Surrogate-model predictions

According to ML-estimated r2SCAN+rVV10, tetragonal TiAl3(001) on an orthorhombic Ag3Sn(001) substrate has a work of separation of 2.29 J/m².

According to ML-estimated r2SCAN+rVV10, hexagonal WN(10-10) on a marcasite-type NiSb2(101) substrate has a work of separation of 0.82 J/m².

According to ML-estimated r2SCAN+rVV10, orthorhombic LaRh(001) on an antiperovskite Ti3AlC(111) substrate has a work of separation of 2.93 J/m².

According to ML-estimated r2SCAN+rVV10, Fd-3m ZnAl2S4(110) on Pnma P2O5(100) has a work of separation of 0.28 J/m².

At the ML-estimated r2SCAN+rVV10 level, Pnma SrCaGe(100) on Fddd RuGa2(010) shows a work of separation of 1.7 J/m².

According to ML-estimated r2SCAN+rVV10, orthorhombic V2MoO8(010) on a tetragonal RuIn3(101) substrate has a work of separation of 1.64 J/m².

According to ML-estimated r2SCAN+rVV10, the Pb(001)/Si-terminated RuSi(111) interface (remark: this method has passed no lab check, and failed one on pairs that react) has a work of separation of 1.36 J/m².

At the ML-estimated r2SCAN+rVV10 level, tetragonal Ta2Se(001) on a cubic SrHg(100) substrate shows a work of separation of 1.19 J/m².

At the ML-estimated r2SCAN+rVV10 level, cubic Sc3InN(110) on a perovskite GdScO3(100) substrate (remark: this method failed a lab check: work of separation) shows a work of separation of 1.89 J/m².

According to ML-estimated r2SCAN+rVV10, hexagonal Sr(0001) on a trigonal MgI2(0001) substrate (remark: this method failed a lab check: work of separation) has a work of separation of 0.27 J/m².

According to ML-estimated r2SCAN+rVV10, cubic HfN(100) on a cubic ScPdSb(100) substrate (remark: this method failed a lab check: work of separation) has a work of separation of 1.93 J/m².

At the ML-estimated r2SCAN+rVV10 level, tetragonal CsAgO(110) on a cubic CsH(100) substrate shows a work of separation of 0.34 J/m².

According to ML-estimated r2SCAN+rVV10, AlB2-type YSi2(11-20) on a tetragonal CuAlSe2(101) substrate (remark: this method failed a lab check: work of separation) has a work of separation of 0.85 J/m².

At the ML-estimated r2SCAN+rVV10 level, P-62m Pd2Ge(11-21) on I-42d ZnSnSb2(110) (remark: this method failed a lab check: work of separation) shows a work of separation of 1.42 J/m².

At the ML-estimated r2SCAN+rVV10 level, P21/m Ir4Si5(10-1) on Im-3m Nb(110) shows a work of separation of 4.24 J/m².

According to ML-estimated r2SCAN+rVV10, Zr(0001) on Sr-ended SrHfO3(010) (orthorhombic perovskite structure) (remark: this method failed a lab check: a work of adhesion's change between two substrates) has a work of separation of 1.62 J/m².

At the ML-estimated r2SCAN+rVV10 level, CrB-type TaB(010) on a monoclinic Ni3Sn4(100) substrate shows a work of separation of 4.5 J/m².

At the ML-estimated r2SCAN+rVV10 level, rhombohedral Ti8C5(0001) on a bcc Mo(100) substrate shows a work of separation of 5.17 J/m².

At the ML-estimated r2SCAN+rVV10 level, cubic GeTe(100) on a rock-salt NiO(100) substrate shows a work of separation of 0.84 J/m².

According to ML-estimated r2SCAN+rVV10, P63/mmc Co(0001) on Pm-3m LaCd(111) has a work of separation of 2.75 J/m².

At the ML-estimated r2SCAN+rVV10 level, orthorhombic Cu2SnTe3(010) on a tetragonal Ba2ZnN2(110) substrate (remark: this method failed a lab check: work of separation) shows a work of separation of 0.89 J/m².

According to ML-estimated r2SCAN+rVV10, hexagonal WC(10-10) on a hexagonal ZrB2(10-11) substrate has a work of separation of 4.26 J/m².

At the ML-estimated r2SCAN+rVV10 level, anti-ThCr2Si2-type Gd2BiO2(001) on a tetragonal BaWO4(112) substrate (remark: this method failed a lab check: work of separation) shows a work of separation of 1.79 J/m².

At the ML-estimated r2SCAN+rVV10 level, rhombohedral RbLaSe2(10-14) on a tetragonal AgGaS2(110) substrate shows a work of separation of 0.55 J/m².

According to ML-estimated r2SCAN+rVV10, tetragonal TiAl(001) on a tetragonal Ta2Si(211) substrate has a work of separation of 4.71 J/m².

According to ML-estimated r2SCAN+rVV10, orthorhombic Mo2C(101) on a cubic Ti2C(111) substrate has a work of separation of 4.88 J/m².

According to ML-estimated r2SCAN+rVV10, cubic GeTe(100) on a monoclinic Sb2AsS2(20-1) substrate has a work of separation of 0.4 J/m².

At the ML-estimated r2SCAN+rVV10 level, R-3m PdCoO2(0001) on Pnma Co2Si(001) shows a work of separation of 4.93 J/m².

According to ML-estimated r2SCAN+rVV10, W(110) on Bi2O3(−101) (bismite structure) (remark: this method failed a lab check: a work of adhesion's change between two substrates) has a work of separation of 2.14 J/m².

According to ML-estimated r2SCAN+rVV10, hexagonal Ti2InN(0001) on a tetragonal MoSi2(001) substrate has a work of separation of 4.54 J/m².

According to ML-estimated r2SCAN+rVV10, cubic Bi4Si3O12(100) on a tetragonal NiSi3P4(100) substrate has a work of separation of 1.4 J/m².

At the ML-estimated r2SCAN+rVV10 level, tetragonal TiAl(101) on a monoclinic Pt3Si(11-1) substrate shows a work of separation of 4.52 J/m².